1. Au(110)/1L BiOCl: ML-r2SCAN+rVV10 work per unit area to rigidly separate the interface 0.44 J m⁻²